# Properties predicted by machine learning for real and hypothetical materials

ML-DFT-HSE06 run on GaAlO3 (C2/m, #12), magnesium replacing gallium (Mg_Ga) (remark: further charges may be stable) finished: acceptor level (0/−) above E_v = 0.83 eV
ML-DFT-HSE06 run on Ca2CuZn2P3 (P63/mmc, #194), hydrogen interstitial (H_i) (remark: further charges may be stable) finished: acceptor level (0/−) above E_v = 0.06 eV
ML-r2SCAN+rVV10 with HSE06 band edges run on HfZr2Te2Se4 (P3m1), Zr on Hf's site (remark: further charges may be stable) finished: acceptor level (0/−) above E_v = 0.84 eV
ML-DFT-HSE06 run on Ag2SnTeS2 (Imm2, #44), phosphorus replacing sulfur (P_S) (remark: further charges may be stable) finished: acceptor level (0/−) above E_v = 0.58 eV
ML-r2SCAN+rVV10 with HSE06 band edges run on boron monosulfide (R-3m, #166), phosphorus replacing sulfur (P_S) (remark: further charges may be stable) finished: acceptor level (0/−) above E_v = 0.78 eV
ML-r2SCAN with HSE06 band edges run on Be2GeSiAs4 (I-4, #82), rhenium replacing silicon (Re_Si) (remark: further charges may be stable) finished: acceptor level (0/−) above E_v = 0.97 eV
ML-DD-RSH-CAM run on Mg2NbN3 (C2/m), W on Nb's site (remark: further charges may be stable) finished: acceptor level (0/−) above E_v = 2.02 eV
ML-r2SCAN with HSE06 band edges run on Ca2TiSnSi2O10 (P-1, #2), aluminum replacing tin (Al_Sn) (remark: further charges may be stable) finished: acceptor level (0/−) above E_v = 1.49 eV
ML-r2SCAN+rVV10 with HSE06 band edges run on WMoS4 (Cmm2), Sb on Mo's site (remark: further charges may be stable) finished: acceptor level (0/−) above E_v = 0.48 eV
ML-r2SCAN with HSE06 band edges run on yttrium oxytungstate (Pmn21, #31), vacant yttrium site (Vac_Y) (remark: further charges may be stable) finished: acceptor level (0/−) above E_v = 1.69 eV
ML-DFT-HSE06 run on HgCdTeSe (R3m, #160), lithium replacing mercury (Li_Hg) (remark: further charges may be stable) finished: acceptor level (0/−) above E_v = 0.02 eV
ML-DD-RSH-CAM run on trigermanium tetranitride (Fd-3m, #227), chromium replacing germanium (Cr_Ge) (remark: further charges may be stable) finished: acceptor level (0/−) above E_v = 2.51 eV